Estimates for ideal, clean interfaces

1. orthorhombic ScGe(111) deposited on orthorhombic Ru2Si(010): ML-predicted r²SCAN+rVV10 ideal work of separation (W_sep) 3.22 J m-2
2. Fd-3m HfW2(100) on I-42m Ag2ZnSnS4(001): ML-predicted r²SCAN+rVV10 (remark: this method failed a lab check: work of separation) ideal work of separation (W_sep) 3.56 J m-2
3. cubic InP(111)A deposited on α-GaGeTe(0001): ML-predicted r²SCAN+rVV10 ideal work of separation (W_sep) 0.33 J m-2
4. face-centered cubic Rh(100) deposited on cubic KZnF3(100): ML-predicted r²SCAN+rVV10 (remark: this method failed a lab check: work of separation) ideal work of separation (W_sep) 1.05 J m-2
5. cubic ScAl3(100) deposited on tetragonal V3B2(201): ML-predicted r²SCAN+rVV10 ideal work of separation (W_sep) 3.72 J m-2
6. tetragonal FePt(100) deposited on orthorhombic PtGe2(010): ML-predicted r²SCAN+rVV10 ideal work of separation (W_sep) 3 J m-2
7. orthorhombic IrGe(001) deposited on orthorhombic Pd3Te2(010): ML-predicted r²SCAN+rVV10 ideal work of separation (W_sep) 2.09 J m-2
8. cubic ZnS(100) deposited on tetragonal CaMoO4(001): ML-predicted r²SCAN+rVV10 ideal work of separation (W_sep) 0.81 J m-2
9. H-phase Ti2AlN(0001) deposited on cubic Cs2TeBr6(111): ML-predicted r²SCAN+rVV10 (remark: this method failed a lab check: work of separation) ideal work of separation (W_sep) 1.76 J m-2
10. ZrSiO4(100) (zircon structure)–Al(111) interface: ML-predicted r²SCAN+rVV10 (remark: this method failed a lab check: a work of adhesion's change between two substrates) separation work 0.88 J m-2
11. hexagonal LaZn5(11-21) deposited on orthorhombic CaTi2O4(010): ML-predicted r²SCAN+rVV10 ideal work of separation (W_sep) 1.71 J m-2
12. TiSi(110) (FeB structure)–Tl(0001) interface: ML-predicted r²SCAN+rVV10 (remark: this method has passed no lab check, and failed one on pairs that react) separation work 1.25 J m-2
13. Cc Cu2SiSe3(010) on Pa-3 SrN2O6(110): ML-predicted r²SCAN+rVV10 ideal work of separation (W_sep) 0.24 J m-2
14. R-3m PtCoO2(01-12) on Pm-3m PrHg(110): ML-predicted r²SCAN+rVV10 ideal work of separation (W_sep) 2.77 J m-2
15. rhombohedral CdCl2(0001) deposited on tetragonal Bi2O2Se(101): ML-predicted r²SCAN+rVV10 ideal work of separation (W_sep) 0.26 J m-2
16. triclinic HfZrO4(001) [baddeleyite (001)] deposited on orthorhombic CdP2(010): ML-predicted r²SCAN+rVV10 ideal work of separation (W_sep) 0.65 J m-2
17. P-31c Ti3O(10-10) on I-42m Cu2ZnGeS4(103): ML-predicted r²SCAN+rVV10 (remark: this method failed a lab check: work of separation) ideal work of separation (W_sep) 3.26 J m-2
18. cubic TmAu(100) deposited on cubic TaN(100): ML-predicted r²SCAN+rVV10 ideal work of separation (W_sep) 2.56 J m-2
19. P63/mmc Pm(0001) on Pnma Ru2Si(001): ML-predicted r²SCAN+rVV10 ideal work of separation (W_sep) 3.71 J m-2
20. Fd-3m HfMo2(100) on Cmcm Ta3N5(110): ML-predicted r²SCAN+rVV10 (remark: this method failed a lab check: work of separation) ideal work of separation (W_sep) 3.74 J m-2
21. cubic ThN(100) deposited on tetragonal Zr3Si(100): ML-predicted r²SCAN+rVV10 ideal work of separation (W_sep) 2.39 J m-2
22. Sc(0001) on MoN(0001) (δ-MoN structure): ML-predicted r²SCAN+rVV10 (remark: this method has passed no lab check, and failed one on pairs that react) separation work 5.32 J m-2
23. hexagonal Tc(10-10) deposited on cubic La(110): ML-predicted r²SCAN+rVV10 ideal work of separation (W_sep) 3.33 J m-2
24. P42/mnm IrO2(110) on P63/mmc PtSn(10-10): ML-predicted r²SCAN+rVV10 ideal work of separation (W_sep) 1.69 J m-2
25. hexagonal Co(0001) deposited on trigonal MgAl2C2(10-11): ML-predicted r²SCAN+rVV10 (remark: this method failed a lab check: work of separation) ideal work of separation (W_sep) 1.61 J m-2
26. Ibam Ba2ZnSb2(010) on I-42m Cu2HgSiTe4(110): ML-predicted r²SCAN+rVV10 ideal work of separation (W_sep) 0.78 J m-2
27. Fm-3m GeTe(100) on Fm-3m Rb2Se(111): ML-predicted r²SCAN+rVV10 ideal work of separation (W_sep) 0.19 J m-2
28. CrB-type TaB(001) deposited on orthorhombic Nb2B3(010): ML-predicted r²SCAN+rVV10 ideal work of separation (W_sep) 4.78 J m-2
29. Pm-3m LaZn(100) on I4/mcm Zr2Si(101): ML-predicted r²SCAN+rVV10 ideal work of separation (W_sep) 2.75 J m-2
30. Pa-3 FeS2(100) on Pbcn Rh2O3(001): ML-predicted r²SCAN+rVV10 ideal work of separation (W_sep) 1.69 J m-2
31. D0a Cu3Al(100) deposited on hexagonal NiAs(10-10): ML-predicted r²SCAN+rVV10 ideal work of separation (W_sep) 1.95 J m-2
32. cubic RbCl(100) deposited on tetragonal BaS3(100): ML-predicted r²SCAN+rVV10 ideal work of separation (W_sep) 0.27 J m-2